Machine-learning estimates, not calculations

P6222 TaGe2(10-11) on Pm-3m LuMg(100) | ML-estimated r2SCAN+rVV10 | work of separation: 3.46 J/m²